Estimated by a model fitted to DFT

Within ML-predicted r2SCAN, interstitial Cr diffusion in WS2 (space group P63/mmc) (bulk 2H, charge +3) is found to have a migration energy of 1.28 eV. Within ML-predicted HSE06, the La-on-Zr substitution adjacent to a single Na atom replacing Hf in HfZrO4 (space group Pc) (an ordered alloy) is found to have a binding energy (positive if they attract) (between neutral defects) of 0.94 eV. Within ML-HSE06, the Cl_O-Mn_Hf complex in zircon-type HfSiO4 (remark: shallow levels aren't counted) is found to have a -1/-2 level, VBM-referenced of 6.41 eV. The C_O substitutional defect paired with C substituting for Ga at nearest-neighbour distance in β-Ga2O3 was studied in estimated HSE06 (remark: shallow levels aren't counted), where its 0/-1 level, VBM-referenced equals 3.38 eV. Sr substituting for Hf directly beside one I atom in place of a host O atom in monoclinic HfO2 (space group P21/c) was studied in estimated HSE06 (remark: shallow levels aren't counted), where its location of ε(+3/+1) above the valence band edge equals 1.2 eV. Within estimated HSE06, Hf at a site normally held by Zr directly beside the In-on-Zr substitution in monoclinic ZrO2 (remark: shallow levels aren't counted) is found to have a position of the +1/0 level above the VBM of 0.41 eV. The As_O-H_i complex in wurtzite ZnO (space group P63mc) was studied in ML-HSE06, where its binding energy (positive if they attract) (As_O(0) + H_i(+1) → As_O–H_i(+1)) equals 0.38 eV. A K_i interstitial beside a Ga atom occupying a F site in fluorite CaF2 was studied in estimated HSE06, where its binding energy (positive if they attract) (Ga_F(+2) + K_i(+1) → Ga_F–K_i(+3)) equals -0.4 eV.